Ca4HfN4 in P-1
functional: ML-r²SCAN
electron DOS effective mass: 0.43 m₀

Rb3TlCe2Se6 in C2/m
functional: ML-r2SCAN+rVV10
electron DOS effective mass: 29 m₀

LiCaMgInTe4 in I-4
functional: ML-r2SCAN+rVV10
electron DOS effective mass: 0.58 m₀

Fr2KNaEuCl7 in Fm-3m
functional: ML-r2SCAN+rVV10
electron DOS effective mass: 5.7 m₀

CsSi in I41/acd
functional: ML-r²SCAN
electron DOS effective mass: 1.13 m₀

C6H12Te2O8S3Ni in P21
functional: ML-r2SCAN+rVV10
electron DOS effective mass: 8.4 m₀

Sr2CrVO6 in Fm-3m
functional: ML-r2SCAN+U
electron DOS effective mass: 2.41 m₀

Cs2MoI6 in P4/mnc
functional: ML-r2SCAN+rVV10
electron DOS effective mass: 1.69 m₀